Machine-learning estimates, not calculations

surrogate HSE06 gives one Sr atom in place of a host Zr atom and substitutional La on the Hf site side by side in HfZrO4 in Pc (an ordered alloy) a neutral-state association energy of 0.38 eV.
ML-predicted HSE06 predicts that Ge substituting for Zn next to Zr at a site normally held by Zn in wurtzite ZnO has a binding energy (positive if they attract) (Fermi level at the valence band's top) of -1.63 eV.
ML-estimated HSE06 gives Ti on Si's site next to interstitial C in β-Si3N4 a fixed-charge binding energy for Ti_Si(-1) + C_i(-1) → Ti_Si–C_i(-2) of 1.1 eV.
surrogate HSE06 predicts that Cd on B's site next to interstitial K in BN in F-43m has a fixed-charge binding energy for Cd_B(-1) + K_i(+1) → Cd_B–K_i(0) of 1.11 eV.
ML-estimated HSE06 predicts that a single S atom replacing O adjacent to one Fe atom in an interstitial position in alpha-SnO in P4/nmm has a binding energy of the pair in charge state +1 of 0.1 eV.
estimated HSE06 predicts that Te on the P sublattice directly beside the N-on-P substitution in zinc-blende InP has a neutral binding energy of 0.11 eV.
ML-predicted HSE06 predicts that a V_In vacancy next to a missing In atom in bixbyite In2O3 has an energy lowering upon pairing, v_In(+1) + v_In(+1) → v_In–v_In(+2) of 1.19 eV.
surrogate HSE06 predicts that a complex of substitutional indium on the tin sublattice and selenium replacing an oxygen atom in tetragonal rutile SnO2 has a binding energy (positive if they attract) (Fermi level at mid-gap) of 0.41 eV.
ML-estimated HSE06 gives the N_O-Li_i complex in zircon, ZrSiO4 a binding energy (positive if they attract) (N_O(+5) + Li_i(+1) → N_O–Li_i(+6)) of -1.27 eV.
ML-predicted HSE06 predicts that a nearest-neighbor pair of a Co atom at an interstitial site and P in place of one Se atom in 2H-WSe2 has a binding energy of the complex formed via P_Se(-1) + Co_i(+1) → P_Se–Co_i(0) of 0.64 eV.
surrogate HSE06 predicts that Be on the Zn sublattice immediately neighbouring one Cr atom in an interstitial position in InGaZnO4 in P2/m (an ordered alloy) has a binding energy (Fermi level at the conduction band's bottom) of 0.46 eV.
ML-predicted HSE06 predicts that a complex of Li replacing a Ge atom and a Mn_i interstitial in quartz-type GeO2 has a reaction energy gain for Li_Ge(-3) + Mn_i(+1) → Li_Ge–Mn_i(-2) of 3.87 eV.
ML-HSE06 gives In on Hf's site next to Nb on Hf's site in monoclinic HfO2 a charge-conserving binding energy for In_Hf(-1) + Nb_Hf(-1) → In_Hf–Nb_Hf(-2) of -0.16 eV.
ML-predicted HSE06 gives a complex of substitutional Sc on the Si site and the Ni interstitial at nearest-neighbour separation in 4H-SiC a binding energy for all-neutral constituents of 1.7 eV.
ML-HSE06 gives a C_Si substitution beside a Br atom occupying a Si site in diamond cubic Si in Fd-3m a reaction energy gain for Br_Si(+1) + C_Si(0) → Br_Si–C_Si(+1) of 0.95 eV.
surrogate HSE06 gives a nearest-neighbor pair of phosphorus on the oxygen site and a C_Cu substitution in cuprite Cu2O a binding energy for all-neutral constituents of 2.65 eV.
surrogate HSE06 predicts that Ag on Si's site next to interstitial Fe in α-quartz SiO2 has a E_B (neutral) of 5.83 eV.
estimated HSE06 gives interstitial Cr next to interstitial H in tetragonal SrTiO3 a binding energy (positive if they attract) (Cr_i(0) + H_i(+1) → Cr_i–H_i(+1)) of 0.15 eV.
ML-estimated HSE06 predicts that a nearest-neighbor pair of a chlorine interstitial and a tin atom occupying a gallium site in zinc-blende GaAs has a defect-pair binding energy for Sn_Ga(+1) + Cl_i(+1) → Sn_Ga–Cl_i(+2) of -0.31 eV.
estimated HSE06 gives a single Hf atom replacing Mg in the first coordination shell of Ga occupying one Mg site in rock-salt MgO a binding energy (positive if they attract) (between neutral defects) of 1.35 eV.
ML-predicted HSE06 predicts that the Si_Be-Ti_Be complex in wurtzite BeO has a Fermi-level-dependent binding energy at the valence band's top of -2.74 eV.
surrogate HSE06 gives a vacancy left by a missing S atom paired with one Zn atom in place of a host Mo atom at nearest-neighbour distance in bulk 2H-MoS2 a neutral binding energy of 1.44 eV.
ML-predicted HSE06 gives the nearest-neighbour configuration of the Si monovacancy and interstitial Co in sinoite (Si2N2O) a binding energy when E_F lies at mid-gap of 4.21 eV.
ML-HSE06 predicts that the Hf_Ge-N_Si pair in SiGe, ordered as zinc blende (the real alloy is random) has a binding energy (positive if they attract) (Hf_Ge(0) + N_Si(-1) → Hf_Ge–N_Si(-1)) of 1.16 eV.